Machine-learning estimates, not calculations

formula, functional, remark, work of separation [J/m²]
cubic potassium(110) on a tetragonal magnesium fluoride (110) substrate, ML-predicted r²SCAN+rVV10, this method failed a lab check: work of separation, 0.53
Pnma Cr3C2(001) on P4/mmm TiAl(110), ML-predicted r²SCAN+rVV10, -, 4.55